Neural-network predictions (not first-principles results):

SrIn2O4 (101) [Pnma]/Al4C3 (0001) [R-3m] junction
functional: ML-r2SCAN+rVV10
remark: this method failed a lab check
interfacial work of separation: 1.42 J m⁻²

amorphous Hf0.47La0.31Mg0.16Nb0.06O1.715
functional: ML-r2SCAN+rVV10
remark: a learned potential made the glass
Young's modulus E: 112 GPa

Ca2ThS4 (space group I4/mmm, tetragonal)
functional: ML-HSE06+D3
predicted energy band gap: 2.08 eV

Se in Al at 550 K
functional: ML-r2SCAN
segregation free energy at grain boundaries (ΔF_seg): -0.91 eV

amorphous As33Sb26Se41
functional: ML-HSE06
remark: a learned potential made the glass
predicted Eg excluding tail states: 1.72 eV

Co2Bi2MgTeO8 (space group P4/mmm, tetragonal), (100) face
functional: ML-r2SCAN
γ_surf: 0.68 J m⁻²

CrSbO4F (space group C2/c, monoclinic)
functional: ML-r2SCAN+U
remark: without LO-TO splitting
ω_max(Γ): 848 cm^-1

Sr2BeO3 (space group P2/c), La on Sr's site
functional: ML-HSE06
remark: further charges may be stable
(0/+1) level relative to the valence band maximum: 5.03 eV